1. AgCu7Pd4 (P-1), (001) surface plane: ML-DFT (r2SCAN) E_surf 1.45 J m-2
2. Au3RuIr2Mn5 (R-3), (11-23) surface plane: ML-DFT (r2SCAN) E_surf 1.72 J m-2
3. CaMg3Ni2B2N5 (P4/mmm), (111) surface: ML-DFT (r2SCAN) E_surf 1.18 J m-2
4. AgLiSe (F-43m), (110) surface plane: ML-DFT (r2SCAN) E_surf 0.37 J m-2
5. Au3SeF2 (Immm), (011) surface plane: ML-DFT (r2SCAN) E_surf 0.20 J m-2
6. Zn4CrMg (F-43m), (110) surface plane: ML-r2SCAN+rVV10 E_surf 1.39 J m-2
7. AgTl3 (P21/m), (100) surface plane: ML-DFT (r2SCAN) E_surf 0.32 J m-2
8. Sr4Sb2Se (I-42d), (102) surface plane: ML-r2SCAN+rVV10 E_surf 0.73 J m-2
9. AgInGa2 (P21/m), (011) surface: ML-DFT-PBEsol E_surf 0.62 J m-2
10. Y4OCa2S (P2/m), (111) surface plane: ML-r2SCAN+rVV10 E_surf 0.84 J m-2
11. NiHfSb (F-43m), (331) surface plane: ML-DFT (r2SCAN) E_surf 1.15 J m-2
12. PtAc4Se3 (Cmmm), (113) surface plane: ML-r2SCAN+rVV10 E_surf 0.76 J m-2
13. Ti2CuAl3 (R-3m), (01-15) surface: ML-DFT (r2SCAN) E_surf 1.88 J m-2
14. K3Ga(BO3)2 (Pnma), (010) surface: ML-DFT (r2SCAN) E_surf 0.52 J m-2
15. Ag8Pd4Sr (I4/mmm), (001) surface plane: ML-DFT (r2SCAN) E_surf 1.09 J m-2
16. Hg3Ca6Sr6P10 (I4/mmm), (001) surface plane: ML-DFT (r2SCAN) E_surf 0.55 J m-2